## MnO(SO4) (space group C2/c, No. 15)
ML-DFT (r2SCAN) results
bulk modulus: 93 GPa